Surrogate-model predictions for real and hypothetical materials.

ML-r2SCAN+rVV10 with HSE06 band edges run on monolayer SnSe2 on Bi(01-12) (remark: this method failed a lab check) finished: electron barrier = 0.12 eV
ML-r²SCAN run on FLaO (space group No. 14), V(F)^{0} center, F-rich finished: defect formation energy = 6.77 eV
ML-HSE06, on the structure from r2SCAN+U+rVV10 run on O14V2W3 (space group No. 59) finished: electronic permittivity = 5.13
ML-r2SCAN+rVV10 run on CoCuNiS4Sn (space group No. 14) finished: energy of formation = -0.42 eV per atom
ML-HSE06 run on (110)-oriented As2BeSi2 surface (space group No. 119), from the bulk band edges finished: ionization potential = 5.38 eV
ML-r2SCAN+rVV10 run on As2S3 (space group P-1) finished: mean electron mass = 0.92 electron masses
ML-r2SCAN+D4 run on AgCs3Cu2STe2 (space group No. 63) finished: energy of formation = -0.76 eV per atom
ML-HSE06 + SOC run on junction between In0.1875Al0.8125Sb and In0.9375Ga0.0625P, pseudomorphic on InP(001) (remark: this method failed a lab check) finished: hole barrier from the first layer into the second = 1.02 eV
ML-r²SCAN run on crystalline HfTaN2 on amorphous Al2O3 with 4.5 O/nm² between them (remark: a learned potential made the glass) finished: unrelaxed work of separation = 4.54 J/m²
ML-r²SCAN run on (100)-oriented Cu3NTi3 surface (space group No. 227) finished: work function = 3.72 eV
ML-r2SCAN+U run on Bi3Fe5O12 (space group No. 185) finished: hole mass = 4.0 m_e
ML-r2SCAN+rVV10 run on Ba3Ga7Se12Te (space group No. 8) finished: bulk modulus = 32.2 GPa
ML-r²SCAN run on Zn4Si6N12Po (space group Pc), at 300 K finished: isotopically pure lattice thermal conductivity = 18.5 W/(m K)
an ML model of a dielectric-dependent hybrid + SOC run on junction between PbHf0.75Ti0.25O3 and Ba0.5Pb0.5SnO3, pseudomorphic on Ba0.5Sr0.5ZrO3(001) (remark: this method failed a lab check) finished: electron barrier from the first layer into the second = -1.15 eV
ML-r²SCAN run on Nb2O7Sr2 (space group No. 9) finished: electronic permittivity by r2SCAN = 4.57
ML-r2SCAN+rVV10 run on Os(0001) coating on Nb2O5(111) (remark: this method failed a lab check) finished: work of separation = 1.43 J/m²
ML-HSE06 run on (100)-oriented IrO6Sr2Tl surface (space group No. 2), from the bulk band edges finished: ionization potential = 5.04 eV
ML-r²SCAN run on NiSn3Sr (space group No. 107) finished: resistivity at 300 K = 20.8 μΩ cm
ML-r²SCAN run on Sn2Cu3Zn8Al6 (space group P-1), (1-10) surface finished: surface energy = 0.83 J/m²
ML-r²SCAN run on amorphous Mo42Si38Hf20 oxide (remark: a learned potential made the glass) finished: static dielectric constant = 8.4
ML-r2SCAN+rVV10 with HSE06 band edges run on MgGeN2(100)/NaF(100) heterojunction finished: valence offset (film less substrate) = 4.28 eV
ML-r2SCAN+rVV10 run on R-3m La2GeI2(0001) on P63/mmc Ti3AlC2(0001) (remark: this method failed a lab check) finished: work of separation = 1.34 J/m²
ML-r2SCAN+rVV10 run on Im-3m Li(110) on Pmn21 Ag3AsS4(010) (remark: this method failed a lab check) finished: work of separation = 2.56 J/m²
ML-r²SCAN run on Na2S3SeY2 (space group No. 5), Na and Y on each other's sites, charge: 0 finished: energy to exchange two nearby atoms = 0.81 eV
ML-r²SCAN run on Sc2Co3Rh (space group P63/mmc) finished: bulk modulus = 146 GPa
ML-r2SCAN+rVV10 run on amorphous Hf54Nb22Ta18Si6 oxide (remark: a learned potential made the glass) finished: density = 7.44 g/cm³
ML-HSE06 with spin-orbit coupling where it matters, averaged at 300 K, over all directions run on AlGeSe (space group No. 166), carriers: holes finished: mean hole mass in HSE06 = 0.322 mₑ
ML-r2SCAN+rVV10 run on (201)-oriented Cd2Li3NbS8Zn2 surface (space group No. 81) finished: surface energy = 0.59 J/m²
ML-r²SCAN run on Nb15IrC8 (space group Cm) finished: plasma frequency = 2.33 eV
ML-r²SCAN run on (112)-oriented O2Sn surface (space group No. 141), from the bulk band edges finished: ionization potential = 8.38 eV
ML-r2SCAN with HSE06 band edges run on interface between Nb2AlC and ZnS(001) (remark: this method failed a lab check) finished: electron barrier = 0.99 eV
ML-r2SCAN+rVV10 with HSE06 band edges run on AlF4NO (space group No. 4), N(i) center (remark: further charges may be stable) finished: transition level above valence band (0/-1) = 3.88 eV